# Learned estimates of DFT results for real and hypothetical materials (not first-principles results)

With ML-DFT (r2SCAN), we obtain for Sn3Ga6O14 (P321) a formation energy with spin-orbit coupling of -1.9 eV/atom.
With ML-r²SCAN+rVV10, we obtain for Gd7IrI12 (R-3) a formation energy with spin-orbit coupling of -1.5 eV/atom.
Calculations on BeNbNiIrPt (P4mm) with ML-DFT (r2SCAN) yield a formation energy with spin-orbit coupling of -0.5 eV/atom.
With ML-DFT (r2SCAN), we obtain for CaFeSn2 (Cmcm) a formation energy with spin-orbit coupling of -0.2 eV/atom.
With ML-DFT (r2SCAN), we obtain for ZrSc3Ir2Rh10 (Imm2) a formation energy with spin-orbit coupling of -0.7 eV/atom.
Calculations on Ti2W3 (R-3m) with ML-DFT (r2SCAN) yield a formation energy with spin-orbit coupling of 0.0 eV/atom.
With ML-DFT (r2SCAN), we obtain for ZrNi5Al (P4/mmm) a formation energy with spin-orbit coupling of -0.4 eV/atom.
With ML-DFT (r2SCAN), we obtain for BaAu6Al (P4/mmm) a formation energy with spin-orbit coupling of -0.4 eV/atom.
With ML-DFT (r2SCAN), we obtain for LaGdSiO5 (Pnnm) a formation energy with spin-orbit coupling of -3.5 eV/atom.
With ML-DFT (r2SCAN), we obtain for CaNb2Mo2 (Cmcm) a formation energy with spin-orbit coupling of 0.1 eV/atom.
With ML-r²SCAN+rVV10, we obtain for ordered K0.5Li1.5Al2Se3 (C2/m) a formation energy with spin-orbit coupling of -1.2 eV/atom.
With ML-DFT (r2SCAN), we obtain for CuAu4As (F-43m) a formation energy with spin-orbit coupling of 0.2 eV/atom.